Estimated by a model fitted to DFT

surrogate HSE06 run on hafnon, HfSiO4, La_Hf-Be_i complex finished: binding energy (Fermi level at the valence band's top) = 0.19 eV